Compound & Symmetry & Case & Method & Remark & Result \\
\hline
YF$_3$(101)/Ta$_2$C(0001) stack & - & - & ML-r2SCAN+rVV10 & this method failed a lab check & work of separation 1.35 J/m² \\
triclinic AuSb$_2$Xe$_2$F$_{12}$ & P$\bar{1}$, No. 2 & - & ML-r2SCAN+rVV10 & - & hole mass 18.9 m_e \\
monoclinic In$_2$NbO$_5$ & Cc, No. 9 & - & ML-r²SCAN & - & hole mass 4.0 m_e \\
In$_{0.3125}$Ga$_{0.6875}$As/Al$_{0.5625}$Ga$_{0.4375}$As$_{0.625}$Sb$_{0.375}$, (110) orientation, at the in-plane lattice constant of InP & - & - & ML-HSE06 with spin–orbit coupling & this method failed a lab check & electron barrier from the first layer into the second 0.92 eV \\
triclinic CaMgAmNbO$_6$ & P$\bar{1}$, No. 2 & - & ML-r²SCAN & - & shear modulus 75 GPa \\
rhombohedral La$_2$InC$_2$ & R3m, No. 160 & - & ML-r²SCAN & - & formation energy -0.38 eV/atom \\
hexagonal ZrZn$_3$ & P6$_3$/mmc, No. 194 & Zn/Zr site exchange, charge: 0 & ML-r²SCAN & - & energy to exchange two nearby atoms 1.71 eV \\
P-3m1 MgCl2(0001) on Fd-3m Ge(110), fit 2 & - & - & ML-r2SCAN+rVV10 with HSE06 band edges & - & valence offset (film less substrate) -4.33 eV \\
NiSi/Al$_2$O$_3$ interface & - & - & ML-r²SCAN & a learned potential made the glass; this method failed a lab check & effective work function 4.32 eV \\
triclinic Rb$_2$PuTl$_2$S$_4$ & P$\bar{1}$, No. 2 & - & ML-HSE06 & - & predicted band gap 1.33 eV \\
rhombohedral SiAg$_3$BO$_5$ & R$\bar{3}$c, No. 167 & - & ML-r²SCAN & - & hole mass 3.3 m_e \\
S4O6(OH)4·H2O & Cc & - & ML-r²SCAN & - & electronic permittivity by r2SCAN 2.51 \\
cubic dicobalt trioxide & Pm$\bar{3}$m, No. 221 & (221)-oriented surface, from the bulk band edges & ML-HSE06 & - & ionization energy 7.36 eV \\
Nb(110) coating on antifluorite-structured Li$_2$O(110) & - & - & ML-r2SCAN+rVV10 with HSE06 band edges & - & electron barrier 2.59 eV \\
Ni(111) coating on olivine-structured BeAl$_2$O$_4$(100) & - & - & ML-r2SCAN+rVV10 & this method failed a lab check & work of separation 1.77 J/m² \\
hexagonal Li$_3$RuIr$_6$ & P$\bar{6}$m2, No. 187 & (11$\bar{2}$2)-oriented surface & ML-r2SCAN+rVV10 & - & work function 4.40 eV \\
monoclinic Hg$_2$InSb$_5$ & Cm, No. 8 & - & ML-r²SCAN & - & bulk modulus 29.6 GPa \\
melt-quenched amorphous Ta$_2$O$_5$–TiO$_2$–ZrO$_2$ (57.5 mol% Ta$_2$O$_5$, 37.8 mol% TiO$_2$, 4.7 mol% ZrO$_2$) & - & - & ML-r2SCAN+rVV10 & a learned potential made the glass & formation energy -3.10 eV/atom \\
AgTa$_{0.25}$Nb$_{0.75}$O$_3$/Ba$_{0.5}$Ca$_{0.5}$Zr$_{0.25}$Hf$_{0.75}$O$_3$, (001) orientation, at the in-plane lattice constant of Ba$_{0.5}$Sr$_{0.5}$TiO$_3$ & - & - & an ML model of a dielectric-dependent hybrid with spin–orbit coupling & this method failed a lab check & electron barrier from the first layer into the second 2.38 eV \\
monoclinic CsBaAs$_3$ & C2/m, No. 12 & - & ML-HSE06 & - & predicted band gap 1.10 eV \\
monoclinic Sn$_5$VO$_3$ & P2$_1$, No. 4 & (100)-oriented surface & ML-r²SCAN & - & surface energy 0.36 J/m2 \\
orthorhombic CsK$_2$YbCl$_6$ & Amm2, No. 38 & - & ML-r2SCAN+rVV10 & - & hole mass 9.0 m_e \\
monoclinic Rb$_2$AgBiPtS$_6$ & P2$_1$/m, No. 11 & (001)-oriented surface, from the bulk band edges & ML-HSE06 & - & ionization energy 3.85 eV \\
orthorhombic RbSbSe$_2$ & Pbca, No. 61 & native Rb interstitial (Rb$_\text{i}$) & ML-HSE06 & further charges may be stable & transition level above valence band (+1/0) 1.50 eV \\